Machine-learning estimates, not calculations

MnIr(112) covered by BaAg2(011) by surrogate r2SCAN+rVV10 -> work of separation 2.16 J/m²
NiSi2(110) covered by Pt(100) by surrogate r2SCAN+rVV10 -> work of separation 4.47 J/m²